Estimated by a model fitted to DFT

{"formula": "diamond cubic Si", "sg": "Fd-3m", "case": "nearest-neighbor pair of a Cu atom at an interstitial site and Ba in place of one Si atom", "xc": "ML-predicted HSE06", "binding energy associated with Ba_Si(+1) + Cu_i(+1) → Ba_Si–Cu_i(+2) [eV]": 0.49}
{"formula": "α-Al2O3", "case": "Ge on Al's site next to interstitial Cu", "xc": "ML-predicted HSE06", "complex binding energy with E_F at the valence band's top [eV]": -1.41}